Surrogate-model predictions

* NbIr(101) (P4/mmm) deposited on Ti₅Si₃(0001) (P6₃/mcm): ML-predicted r2SCAN+rVV10 work of separation per unit area 4.37 J m⁻²
* P63/mmc Er(0001) on I4/mmm La2BiO2(103): ML-predicted r2SCAN+rVV10 work of separation per unit area 2 J m⁻²
* Pt(001) coating on HfO₂(100) (polar orthorhombic hafnia structure): ML-predicted r2SCAN+rVV10 (remark: this method failed a lab check: a work of adhesion's change between two substrates) interface separation energy 1.48 J m⁻²
* I4/mmm In(001) on C2/m Sc2Si2O7(110): ML-predicted r2SCAN+rVV10 (remark: this method failed a lab check: work of separation) work of separation per unit area 0.37 J m⁻²
* Fm-3m Rb2TeCl6(100) on I-42m NiSi3P4(100): ML-predicted r2SCAN+rVV10 work of separation per unit area 0.35 J m⁻²
* Ba₂OTe(001) (P4/nmm) deposited on Sr₄As₂O(001) (I4/mmm): ML-predicted r2SCAN+rVV10 work of separation per unit area 0.82 J m⁻²
* Pmmn TaNi3(100) on R-3 ZnGeO3(0001): ML-predicted r2SCAN+rVV10 (remark: this method failed a lab check: work of separation) work of separation per unit area 1.78 J m⁻²
* MoB₂(101̄4) (R3̄m) deposited on MoP₂(111) (Cmc2₁): ML-predicted r2SCAN+rVV10 work of separation per unit area 2.78 J m⁻²
* CuRhO₂(101̄1) (R3̄m) deposited on Ar(111) (Fm3̄m): ML-predicted r2SCAN+rVV10 work of separation per unit area 0.27 J m⁻²
* Nb₂AlC(0001) (P6₃/mmc) deposited on LaAlO₃(101̄4) (R3̄c): ML-predicted r2SCAN+rVV10 (remark: this method failed a lab check: work of separation) work of separation per unit area 2.2 J m⁻²
* R32 Ni3S2(10-11) on P4/nmm HfSiS(001): ML-predicted r2SCAN+rVV10 work of separation per unit area 0.55 J m⁻²
* Nb(111) (Im3̄m) deposited on TaNi₃(010) (Pmmn): ML-predicted r2SCAN+rVV10 work of separation per unit area 5 J m⁻²
* Zr(0001) coating on SrHfO₃(001) (orthorhombic perovskite structure): ML-predicted r2SCAN+rVV10 (remark: this method failed a lab check: a work of adhesion's change between two substrates) interface separation energy 2.15 J m⁻²
* CuI(101̄0) (P6₃mc) deposited on PbS(100) (Fm3̄m): ML-predicted r2SCAN+rVV10 work of separation per unit area 0.36 J m⁻²
* Ta(110) coating on TaN-terminated TaN(112̄1) (ε-TaN structure): ML-predicted r2SCAN+rVV10 (remark: this method has passed no lab check, and failed one on pairs that react) interface separation energy 4.29 J m⁻²
* P-6m2 WN(10-10) on F-43m CdSe(100): ML-predicted r2SCAN+rVV10 (remark: this method failed a lab check: work of separation) work of separation per unit area 0.43 J m⁻²
* Sn(100) coating on TaN-terminated TaN(112̄1) (ε-TaN structure): ML-predicted r2SCAN+rVV10 (remark: this method has passed no lab check, and failed one on pairs that react) interface separation energy 2 J m⁻²
* MoN(101̄0) (P6₃mc) deposited on NiMnSb(100) (F4̄3m): ML-predicted r2SCAN+rVV10 work of separation per unit area 3.2 J m⁻²
* LaMg₂(100) (Fd3̄m) deposited on CoGe(110) (C2/m): ML-predicted r2SCAN+rVV10 work of separation per unit area 2.87 J m⁻²
* Ni(111) on Ti-ended Ti2SnC(0001) (211 MAX structure): ML-predicted r2SCAN+rVV10 (remark: this method has passed no lab check, and failed one on pairs that react) interface separation energy 5.29 J m⁻²
* BaSiO₃(001) (P2₁2₁2₁) deposited on Xe(110) (Fm3̄m): ML-predicted r2SCAN+rVV10 work of separation per unit area 0.16 J m⁻²
* Fm-3m CoSi2(111) on Fddd BaAu2P4(001): ML-predicted r2SCAN+rVV10 (remark: this method failed a lab check: work of separation) work of separation per unit area 1.85 J m⁻²
* MoP₂(021) (Cmc2₁) deposited on V₂GaC(0001) (P6₃/mmc): ML-predicted r2SCAN+rVV10 work of separation per unit area 3.87 J m⁻²
* SrMg(111) (Pm3̄m) deposited on Ba₄Ta₂O₉(0001) (P6₃/m): ML-predicted r2SCAN+rVV10 (remark: this method failed a lab check: work of separation) work of separation per unit area 1.05 J m⁻²